Estimates, from a fitted model

For each compound: ML-estimated average atomic volume [Å³]; ML-estimated thermal conductivity [W/(m K)]; ML-estimated ΔH_f [eV/atom]; ML-estimated melting point [K]
BiCl6In, 28.4 0.58 -1.14 601
Ba3KO9Ru2, 15.53 1.47 -2.13 1537
VSi12H14N4O6, 13.35 4.12 -0.81 748
Rb2CdAu4O4, 20.3 0.94 -0.73 1024
H7O8PZn2, 9.20 1.25 -1.51 690
O6F4Br5V2Se4, 19.88 1.13 -1.27 514
AgO12P4Sm, 13.30 1.43 -2.54 1115
Ca2Ga4N4O12Sn5, 12.29 3.99 -1.74 1690
Pd2Rh14Te9, 17.62 8.7 -0.32 1452
HLaO11S5, 15.12 1.70 -1.65 569
Ag2Cl8Ti3, 22.4 0.73 -1.55 812
Nd1.96Gd0.04SO2, 18.32 5.8 -3.60 2302
Cu4P3Yb, 14.42 18.1 -0.51 1314
F6Hg2Mn2Se, 15.59 1.11 -1.98 1030
Br2Co2Cs2H2N4O, 21.0 1.27 -0.59 683
YC12O5, 13.97 8.6 -0.50 1042
Pr3Ga2Ni, 24.3 2.53 -0.59 1143
HoPSZn, 21.1 3.15 -1.46 1828
NaLa(Se2O5)2, 15.51 1.13 -1.59 892
SrBaB6H12O17, 9.48 1.53 -2.01 745
CoPbS2O8, 12.46 2.06 -1.55 1084
Rb5HC2N4, 21.7 1.18 -0.43 720
BiRhS, 19.28 4.90 -0.49 1428
F11Hf2La, 14.96 2.30 -4.13 1220
EuNiSb3, 24.2 9.5 -0.61 1191
AgAuGa1.2Al0.8O4, 11.77 5.9 -1.71 1640
In3CuAs2Se2, 26.0 4.29 -0.40 1173
MoSb2Yb6, 29.0 1.22 -0.60 1397
Ag5InSe4, 22.6 0.267 -0.26 1076
RbSmTe3Zn, 34.8 0.87 -1.24 1317
CaMn4O12S3, 12.83 2.01 -2.05 1234
NiH4Ga6N2Br2, 16.21 2.17 -0.49 793